Machine-learning estimates, not calculations

At the estimated HSE06 level, the B$_{\mathrm{i}}$–K$_{\mathrm{B}}$ center in hexagonal BN (remark: shallow levels aren't counted) shows a transition level ε(+1/0) measured from the VBM of 2.18 eV.
According to ML-estimated HSE06, the Sc$_{\mathrm{Al}}$–C$_{\mathrm{Al}}$ center in w-AlN (remark: shallow levels aren't counted) has a transition level ε(+1/0) measured from the VBM of 3.81 eV.
According to ML-HSE06, the Li$_{\mathrm{i}}$–Cu$_{\mathrm{i}}$ center in monoclinic HfO$_2$ in #14 (remark: shallow levels aren't counted) has a transition level ε(+3/+2) measured from the VBM of 2.11 eV.
At the surrogate HSE06 level, the H$_{\mathrm{i}}$–W$_{\mathrm{Zn}}$ center in monoclinic GaInO$_4$Zn in #10 (ordered alloy) (remark: shallow levels aren't counted) shows a transition level ε(+4/+3) measured from the VBM of 1.78 eV.
According to ML-predicted HSE06, the H$_{\mathrm{i}}$–S$_{\mathrm{C}}$ center in 3C-CSi (remark: shallow levels aren't counted) has a transition level ε(+3/+1) measured from the VBM of 0.58 eV.
At the ML-estimated HSE06 level, S on O's site next to Zn on In's site in bixbyite In2O3 in Ia-3 (remark: shallow levels aren't counted) shows a transition level ε(+5/+3) measured from the VBM of 1.19 eV.
At the ML-predicted HSE06 level, Fe on Si's site next to Ge on Si's site in diamond cubic Si in Fd-3m (remark: shallow levels aren't counted) shows a transition level ε(+1/0) measured from the VBM of 0.36 eV.
At the estimated HSE06 level, the Cu$_{\mathrm{i}}$–Cr$_{\mathrm{i}}$ center in m-O$_2$Zr (remark: shallow levels aren't counted) shows a transition level ε(+6/+5) measured from the VBM of 0.19 eV.